## ScB12 on O-terminated diamond(001)
ML-r2SCAN meta-GGA results
interfacial energy per unit area (γ_int): -3.61 J/m²

## 6H-SiC(000-1) with a Ti2Ga overlayer
ML-r2SCAN meta-GGA results
interfacial energy per unit area (γ_int): 1.12 J/m²

## TiCu on AlGaN2(10-10)
ML-r2SCAN meta-GGA results
interfacial energy per unit area (γ_int): -0.64 J/m²

## AlSb(001) with a Ni2In3 overlayer
ML-r2SCAN meta-GGA results
interfacial energy per unit area (γ_int): 0.76 J/m²

## AlGaN2(000-1) with a MgLa overlayer
ML-r2SCAN meta-GGA results
interfacial energy per unit area (γ_int): -0.23 J/m²

## AlN(0001) with an ErGa2 overlayer
ML-r2SCAN meta-GGA results
interfacial energy per unit area (γ_int): 1.66 J/m²

## Si(100) with a HfB2 overlayer
ML-r2SCAN meta-GGA results
interfacial energy per unit area (γ_int): 2.24 J/m²

## Os on AlSb(001)
ML-r2SCAN meta-GGA results
interfacial energy per unit area (γ_int): 1.51 J/m²

## LaGe on AlP(110)
ML-r2SCAN meta-GGA results
interfacial energy per unit area (γ_int): -0.05 J/m²

## CdS(10-10) with a ScPt overlayer
ML-r2SCAN meta-GGA results
interfacial energy per unit area (γ_int): -0.63 J/m²

## GdB6 on BP(001)
ML-r2SCAN meta-GGA results
interfacial energy per unit area (γ_int): 1.49 J/m²

## AlAs(001) with a ScZn overlayer
ML-r2SCAN meta-GGA results
interfacial energy per unit area (γ_int): -0.22 J/m²

## ScPt3 on Si(111)
ML-r2SCAN meta-GGA results
interfacial energy per unit area (γ_int): -0.14 J/m²

## AlN(10-10) with an Y3Si5 overlayer
ML-r2SCAN meta-GGA results
interfacial energy per unit area (γ_int): 1.46 J/m²

## InGaP2(001) with a Ti4P3 overlayer
ML-r2SCAN meta-GGA results
interfacial energy per unit area (γ_int): 0.57 J/m²

## Ge(110) with a Ti3Ga overlayer
ML-r2SCAN meta-GGA results
interfacial energy per unit area (γ_int): 0.12 J/m²

## β-Ga2O3(100) with an YB12 overlayer
ML-r2SCAN meta-GGA results
interfacial energy per unit area (γ_int): -0.70 J/m²

## InAlP2(110) with a FeB4 overlayer
ML-r2SCAN meta-GGA results
interfacial energy per unit area (γ_int): 1.73 J/m²

## VPt3 on CdSe(10-10)
ML-r2SCAN meta-GGA results
interfacial energy per unit area (γ_int): 1.06 J/m²

## Ga2AsSb(001) with a HfIr3 overlayer
ML-r2SCAN meta-GGA results
interfacial energy per unit area (γ_int): 0.80 J/m²

## ScPd2Ga on Si(110)
ML-r2SCAN meta-GGA results
interfacial energy per unit area (γ_int): 0.42 J/m²

## BP(110) with a VIr3 overlayer
ML-r2SCAN meta-GGA results
interfacial energy per unit area (γ_int): 1.77 J/m²

## CdZnTe2(001) with a RuO2 overlayer
ML-r2SCAN meta-GGA results
interfacial energy per unit area (γ_int): -0.27 J/m²

## Ti5Si3 on CdZnTe2(001)
ML-r2SCAN meta-GGA results
interfacial energy per unit area (γ_int): 0.72 J/m²